tetragonal KGaTe2 in I4/mcm
functional: ML-r²SCAN+rVV10
atomization energy per atom: 3.07 eV/atom

SrSi4S9 in C2
functional: ML-r²SCAN
magnetic moment: 0.000 μ_B/atom

S2AlSi2 in Immm
functional: ML-r²SCAN
electronic DOS g(EF): 0.189 per eV per atom

trigonal K2Ba2S3 in P-31m
functional: ML-DD-r²SCANH with spin-orbit coupling
Eg^dir − Eg (DD-r2SCANH): 0.143 eV